Estimates, from a fitted model

For each compound: ML-estimated θ_D [K]; ML-estimated formation enthalpy [eV per atom]; ML-estimated thermal conductivity [W/(m K)]; ML-estimated modulus of compression [gigapascals]; ML-estimated melting temperature [K]
H5In13N2S2 = 173 -0.04 2.38 40.0 600
EuPdBi intermetallic = 162 -0.91 4.82 67 1400
GdSiPS2 = 298 -1.38 1.97 58 1500
sodium nitride (NaN7) = 304 0.35 2.96 18.5 430
CeNbZr intermetallic = 175 -0.05 10.6 67 1400
Pd5Cu intermetallic (Cmmm, #65) = 293 -0.05 75 179 1500
TmZr intermetallic = 218 -0.08 16.8 62 1700
Ni4Sb4C3 = 314 0.09 23.4 121 1200
SmRh3 intermetallic = 259 -0.51 21.2 155 1800
lithium yttrium sulfide (LiYS2) = 353 -2.12 3.29 50.0 1800
Pt0.28Mo0.72 intermetallic = 362 -0.16 15.5 300 2100
TiSnPd intermetallic = 338 -0.66 7.9 118 1600
Er4SiNi = 232 -0.56 1.13 65 1400
cesium chromium arsenide (Cs2Cr3As3) = 183 -0.40 2.69 30.2 1300
Cs2MnP2H2O8F2 = 262 -2.28 1.20 28.6 860
Pr3BiO7 = 375 -2.89 1.60 132 2000
TiKS2 = 351 -1.63 2.00 58 1600
gadolinium yttrium germanide (GdY2Ge2) = 292 -0.95 3.71 71 2100
YSbRu2C = 315 -0.45 11.8 152 1800
Sn0.61Ge0.42Te (Fm-3m) = 195 -0.26 1.44 37.4 890
Yb5HfNiBi5 intermetallic = 157 -0.84 0.89 53 1400
Ba2Cu2Ca0.2Sr0.8S2O2 = 284 -2.03 1.22 66 1500
CeAl2In2 intermetallic = 243 -0.41 21.0 67 1300
Lu2Tl8Co intermetallic = 140 -0.14 22.2 58 980
LaCo intermetallic = 177 -0.09 9.7 54 1100
NdBeCo2 intermetallic = 285 -0.17 7.3 97 1300
Li3Cu3As2P9O30 = 456 -2.15 2.71 48.3 1000
La3Ni1.89Sn1.89Zn5.11 intermetallic = 263 -0.54 13.5 74 1200
Tl0.1Al0.9 intermetallic = 332 0.02 91 73 830
Ta3Fe7 intermetallic (I-43m, #217) = 398 -0.14 10.2 229 2000
CeGa3 = 277 -0.59 15.5 81 1500
BaAsPt3 = 178 -0.76 10.4 109 1600